| crystal | symmetry | case | method | surface formation energy [J/m²] |
|---|---|---|---|---|
| PbMg$_{4}$Sb$_{2}$Te(021) surface | Cm | - | ML-r2SCAN+rVV10 | 0.51 |
| YSr$_{4}$CsAs$_{4}$(11$\bar{2}$) surface | C2/m | - | ML-DFT-r2SCAN | 0.44 |
| La$_{5}$Ge$_{4}$(102) surface | Pnma | - | ML-r2SCAN+rVV10 | 1.09 |
| AlCa$_{2}$N$_{2}$H(100) surface | Pnma | - | ML-DFT-r2SCAN | 1.02 |
| Th$_{3}$Y$_{5}$Si$_{6}$(100) surface | Amm2 | - | ML-DFT-r2SCAN | 1.20 |
| FeTaCo(110) surface | Imma | - | ML-DFT-r2SCAN | 2.88 |
| InPr₃O₆ | Cmc2₁, No. 36 | (010) surface | ML-r2SCAN+rVV10 | 1.38 |
| WZn$_{2}$O$_{5}$(110) surface | C2/c | - | ML-DFT-r2SCAN | 0.70 |
| Bi$_{2}$SnZn(114) surface | I$\bar{4}$2d | - | ML-DFT-r2SCAN | 0.43 |
| Ti3Si2O | C2/c | (110) surface | ML-DFT-r2SCAN | 1.76 |
| MgSi(BO3)2 | R-3 | (2-1-16) surface | ML-r2SCAN+U | 1.12 |
| Au3Zn | Fm-3m | (210) surface | ML-DFT-r2SCAN | 0.95 |